Estimated by a model fitted to DFT

- polar orthorhombic HfO2, As_Hf-P_O pair: ML-HSE06 pair binding energy for a Fermi level at the conduction band's bottom 0.45 eV